Machine-learning estimates, not calculations

crystal  theory  remark  work of separation [J/m2]
Pm-3m Pd3Sn(100) on I4/mcm CuAl2(101)  ML-estimated r²SCAN+rVV10  -  3.9
P-6m2 MoP(10-10) on Pnna BiTaO4(110)  ML-estimated r²SCAN+rVV10  this method failed a lab check: work of separation  1.2
Sr2SnS4(100) on thallium chloride (110)  ML-estimated r²SCAN+rVV10  -  0.5
praseodymium bromide (11-20) on aluminum tantalate (010)  ML-estimated r²SCAN+rVV10  -  0.3